formula, space group, system, theory, remark, result
NaScAg₈Sb₂, Cm, -, ML-r²SCAN, -, estimated E_gap 0.00 eV
a-Ga₀.₆Nb₀.₄O₁.₉/monolayer MoSe₂ stack, -, -, ML-r²SCAN with hybrid band edges, a learned potential made the glass; this method failed a lab check, conduction band offset (barrier for electrons) 0.52 eV
NiZn on top of CdTe(001), -, -, ML-r²SCAN with HSE06 band edges, this method failed a lab check, E_c − E_F at the interface 0.34 eV
CsVOF3, Pbam, -, ML-r²SCAN+U and HSE06, -, static dielectric constant ε_0 6.49
Ag₅Ru₅Se₈O₁₂, I4₁/a, "interstitial O diffusion, path: the easiest", ML-r²SCAN on a learned potential's paths, -, migration barrier 0.76 eV
R-3c AlF3(10-14) on P-4m2 InGaAs2(100) [zincblende (110)], -, -, ML-r²SCAN+rVV10, this method failed a lab check, W_sep 0.60 J/m²
rock-salt NbN(100) on YScO₃(110), -, -, ML-r²SCAN+rVV10, this method failed a lab check, W_sep 1.71 J/m²
Li₇TlRe₃Au₃O₂₀, P2₁, -, ML-HSE06, -, estimated E_gap 3.36 eV
Sr₄Ca₅LaZn₃Ge₄, C2/m, -, ML-r²SCAN, -, ω_p 1.50 eV
amorphous GeSeS (atomic ratio Ge:Se:S = 45:40:15), -, -, ML-r²SCAN with HSE06's shift, a learned potential made the glass; this method failed a lab check, estimated Tauc gap 1.13 eV
monolayer WSi2N4 on PdTe2, -, -, ML-r²SCAN+rVV10 with HSE06 band edges, this method failed a lab check, E_c − E_F at the interface 1.73 eV
SrCo₂Al₃, Cmcm, -, ML-r²SCAN, -, ω_p 2.13 eV
ZnV₂O₆(101̄) on GeSe(100), -, -, ML-r²SCAN+rVV10, this method failed a lab check, W_sep 0.31 J/m²
HgIn₂F₈, I4̄, -, ML-r²SCAN, without LO-TO splitting, top zone-centre optical mode 514 1/cm
HgₓCd₁₋ₓS (x = 0.6875)–Ge heterointerface (substrate: AlP(001)), -, -, ML-HSE06 + SOC, this method failed a lab check, valence band offset (first layer relative to the second layer) -1.16 eV
SnO₂(110) on Hf(0001), -, -, ML-r²SCAN+rVV10, this method failed a lab check, W_sep 4.71 J/m²